# ML estimates for materials that may not exist (not first-principles results)

BeAs2 (C2/c, No. 15), substitutional gallium impurity at the arsenic site (GaAs) by ML-r2SCAN with HSE06 band edges (remark: further charges may be stable) -> (-/0) CTL above the VBM 0.24 eV
CuZn2AlTe4 (I-42m, No. 121), substitutional lithium impurity at the zinc site (LiZn) by ML-r2SCAN+rVV10 with HSE06 band edges (remark: further charges may be stable) -> (-/0) CTL above the VBM 0.05 eV
Sr3AlF9 (Pnma), F vacancy by ML-DD-RSH-CAM (remark: further charges may be stable) -> (-/0) CTL above the VBM 9.34 eV
Cu2MgSiTeSe3 (Cm, No. 8), substitutional nickel impurity at the tellurium site (NiTe) by ML-r2SCAN with HSE06 band edges (remark: further charges may be stable) -> (-/0) CTL above the VBM 0.87 eV
PbO3 (Pmmn, No. 59), substitutional fluorine impurity at the oxygen site (FO) by ML-r2SCAN with HSE06 band edges (remark: further charges may be stable) -> (-/0) CTL above the VBM 1.14 eV
Cs2ZnSnSe4 (I-4, No. 82), cesium vacancy defect (VCs) by ML-DFT-HSE06 (remark: further charges may be stable) -> (-/0) CTL above the VBM 0.39 eV
AgMg2GaSe4 (I-42m, No. 121), gallium vacancy defect (VGa) by ML-r2SCAN+rVV10 with HSE06 band edges (remark: further charges may be stable) -> (-/0) CTL above the VBM 1.19 eV
ScAg7P2Se8S2 (C2/m, No. 12), substitutional silicon impurity at the phosphorus site (SiP) by ML-r2SCAN+rVV10 with HSE06 band edges (remark: further charges may be stable) -> (-/0) CTL above the VBM 0.06 eV
BaZn2O3 (Immm, No. 71), substitutional potassium impurity at the barium site (KBa) by ML-r2SCAN with HSE06 band edges (remark: further charges may be stable) -> (-/0) CTL above the VBM 0.19 eV
LaSr2NbN4 (Pmn21, No. 31), substitutional zirconium impurity at the lanthanum site (ZrLa) by ML-DFT-HSE06 (remark: further charges may be stable) -> (-/0) CTL above the VBM 2.97 eV
GaN (R3m), Mg on Ga's site by ML-DFT-HSE06 (remark: further charges may be stable) -> (-/0) CTL above the VBM 0.25 eV
GeSiS4 (I-4, No. 82), sulfur vacancy defect (VS) by ML-r2SCAN with HSE06 band edges (remark: further charges may be stable) -> (-/0) CTL above the VBM 2.75 eV
AuAlTe2 (Ibam, No. 72), hydrogen at an interstitial site (H_i) by ML-DD-RSH-CAM (remark: further charges may be stable) -> (-/0) CTL above the VBM 1.27 eV
Ge3Si (Pmma, No. 51), germanium self-interstitial (Ge_i) by ML-r2SCAN with HSE06 band edges (remark: further charges may be stable) -> (-/0) CTL above the VBM 0.70 eV
Mg2TeSe (Cm), Te vacancy by ML-r2SCAN+rVV10 with HSE06 band edges (remark: further charges may be stable) -> (-/0) CTL above the VBM 2.86 eV
KP (P212121, No. 19), substitutional sulfur impurity at the phosphorus site (SP) by ML-DFT-HSE06 (remark: further charges may be stable) -> (-/0) CTL above the VBM 1.05 eV